Task: estimate the ML-HSE06+SOC result for the junction between GaSb and In0.1875Al0.8125As0.6875Sb0.3125, pseudomorphic on InP0.5625Sb0.4375(001) (remark: this method failed a lab check).
Answer: valence band offset Ev(GaSb) − Ev(In0.1875Al0.8125As0.6875Sb0.3125) 0.54 eV

Task: estimate the ML-HSE06+SOC result for In0.1875Ga0.8125As/Ge on InAs(110) (remark: this method failed a lab check).
Answer: valence band offset Ev(In0.1875Ga0.8125As) − Ev(Ge) -0.47 eV

Task: estimate the ML-HSE06+SOC result for the junction between Zn0.8125Cd0.1875S0.625Se0.375 and Si0.78125Ge0.1875Sn0.03125, pseudomorphic on Ge(110) (remark: this method failed a lab check).
Answer: valence band offset Ev(Zn0.8125Cd0.1875S0.625Se0.375) − Ev(Si0.78125Ge0.1875Sn0.03125) -1.35 eV

Q: What does ML-HSE06+SOC give for the junction between InSb0.125As0.875 and Al0.1875In0.8125As, pseudomorphic on InP(001) (remark: this method failed a lab check)?
A: The valence band offset Ev(InAs0.875Sb0.125) − Ev(In0.8125Al0.1875As) is 0.35 eV.

Task: estimate the ML-HSE06+SOC result for GaAs0.6875P0.3125/Al0.875Ga0.125P on AlP0.75Sb0.25(001) (remark: this method failed a lab check).
Answer: valence band offset Ev(GaAs0.6875P0.3125) − Ev(Al0.875Ga0.125P) 0.74 eV

Q: What does ML-HSE06+SOC give for In0.125Al0.0625Ga0.8125Sb/GaAs0.3125Sb0.6875 on AlP0.1875Sb0.8125(001) (remark: this method failed a lab check)?
A: The valence band offset Ev(In0.125Al0.0625Ga0.8125Sb) − Ev(GaAs0.3125Sb0.6875) is 0.19 eV.

Task: estimate the ML-HSE06+SOC result for the junction between Ge0.09375Si0.90625 and Ge0.8125Si0.1875, pseudomorphic on Ge(001) (remark: this method failed a lab check).
Answer: valence band offset Ev(Si0.90625Ge0.09375) − Ev(Si0.1875Ge0.8125) -0.35 eV

Q: What does ML-HSE06+SOC give for the junction between Cd0.3125Zn0.6875Se and Sn0.09375Si0.90625, pseudomorphic on Zn0.875Cd0.125Se(001) (remark: this method failed a lab check)?
A: The valence band offset Ev(Zn0.6875Cd0.3125Se) − Ev(Si0.90625Sn0.09375) is -0.92 eV.

Task: estimate the ML-HSE06+SOC result for the junction between In0.75Ga0.25As0.875Sb0.125 and In0.1875Al0.8125As0.125Sb0.875, pseudomorphic on InAs(001) (remark: this method failed a lab check).
Answer: valence band offset Ev(In0.75Ga0.25As0.875Sb0.125) − Ev(In0.1875Al0.8125As0.125Sb0.875) -0.11 eV

Q: What does ML-HSE06+SOC give for In0.6875Al0.0625Ga0.25As/Zn0.1875Cd0.3125Mg0.5S on InAs0.25P0.75(001) (remark: this method failed a lab check)?
A: The valence band offset Ev(In0.6875Al0.0625Ga0.25As) − Ev(Zn0.1875Cd0.3125Mg0.5S) is 1.63 eV.

Q: What does ML-HSE06+SOC give for the junction between Ga0.4375In0.5625As and InP0.6875As0.3125, pseudomorphic on AlAs0.25Sb0.75(001) (remark: this method failed a lab check)?
A: The valence band offset Ev(In0.5625Ga0.4375As) − Ev(InAs0.3125P0.6875) is 0.30 eV.

Q: What does ML-HSE06+SOC give for the junction between Ga0.0625Al0.9375N and Ga0.75In0.25N, pseudomorphic on GaN(0001) (remark: this method failed a lab check)?
A: The valence band offset Ev(Al0.9375Ga0.0625N) − Ev(In0.25Ga0.75N) is -0.79 eV.